Estimates, from a fitted model

# ML-estimated optical refractive index; ML-estimated melting point [K]; ML-estimated thermal conductivity [W/(m K)]
K3Sb5Ge2Cd2: 3.50 811 0.96
CsCa0.25Sr0.75F3: 1.46 1299 1.16
NaFePHS5: 2.20 791 1.64
K0.97Li0.03NO3: 1.48 576 1.35
Al1.94Sb0.06Ru: 4.51 1929 9.0
YLiBaH6: 2.08 1114 2.77
Bi5BrO10 (P21/c): 2.33 1050 0.89
Rb2Mg2Se3O12: 1.60 1034 1.77
K2Pb(SO3)2: 1.76 909 1.12
BaHfGe3S9: 2.33 1312 0.79
K6Cd3Bi2S2Br14: 1.97 798 0.370
AgClH6O7: 1.53 382 0.79
I2O6Pb: 2.11 814 1.06
RbSrF3: 1.39 1373 2.37
RbYTe2O8: 1.82 1464 2.62
Cs2KFeCl6: 1.73 817 0.98
CaMnGeO4: 1.80 1654 3.12
CsZn4SbO7: 1.88 1688 2.32